Machine-learning estimates, not calculations

Sc on Al's site next to interstitial Mn in α-Al2O3 was studied in estimated HSE06 (remark: shallow levels aren't counted), where its energy of the +2/+1 transition below the conduction band bottom equals 4.74 eV. Within ML-estimated HSE06, K in place of one Zr atom next to a Zr vacancy in monoclinic ZrO2 in P21/c (remark: shallow levels aren't counted) is found to have a transition level below conduction band (-3/-5) of 2.74 eV.